Crystal, Space group, Functional, Estimated band gap [eV]
Mg3W2SO12, P2/c, ML-HSE06, 4.73
CeNaSiS4, P21/m, ML-HSE06, 3.37